{"formula": "Li6Zr9Sn5O5", "sg": "Cmcm, orthorhombic", "xc": "ML-r2SCAN", "ρλ figure of merit along the worst transport axis [×10⁻¹⁶ Ω m²]": 141}
{"formula": "Au2MnTiS4", "sg": "Pm, monoclinic", "xc": "ML-r2SCAN+rVV10", "crystallographic density Dx [g/cm³]": 6.79}
{"formula": "C6S4I4", "sg": "P-1, triclinic", "xc": "ML-r2SCAN with spin–orbit coupling", "conduction band spin-splitting energy [meV]": 0.0}
{"formula": "Tl3GdAs2Se8", "sg": "C2/c", "case": "(110) surface", "xc": "ML-r2SCAN+rVV10", "estimated energy gap at the surface [eV]": 1.15}
{"formula": "wolframite-type NiWO4", "case": "at a temperature of 300 K", "xc": "ML-r2SCAN+U", "phonon frequency below which 50% of the heat is carried [1/cm]": 69.7}
{"formula": "Lu5ZnPd2Rh2", "sg": "Pca21", "xc": "ML-r2SCAN", "stiffness coefficient c13 [GPa]": 75}
{"formula": "VFe9Co2Si4", "sg": "Cmmm, orthorhombic", "xc": "ML-r2SCAN", "energy of the lowest non-ferromagnetic order relative to the ferromagnetic state [meV per magnetic atom]": 18}
{"formula": "Cs3Cd3Fe4H3Cl16", "sg": "P422, tetragonal", "xc": "ML-r2SCAN+rVV10", "valence-band hole effective mass within the ab plane [m₀]": 23.9}
{"formula": "Sr2Pd2Ta", "sg": "Immm, orthorhombic", "xc": "ML-r2SCAN", "density of states at the Fermi level with spin-orbit coupling [per eV per atom]": 0.639}
{"formula": "defect chalcopyrite ZnIn2Se4", "xc": "ML-r2SCAN and r2SCAN+rVV10", "lattice contribution to the static dielectric constant": 3.41}
{"formula": "CaErGa5PbO11", "sg": "P2, monoclinic", "xc": "ML-r2SCAN", "conduction-band density-of-states effective mass [m₀]": 0.94}
{"formula": "NaInGeO4", "sg": "Pnma, orthorhombic", "case": "at a temperature of 300 K", "xc": "ML-r2SCAN", "percentage contribution of tunneling to thermal conductivity": 7.0}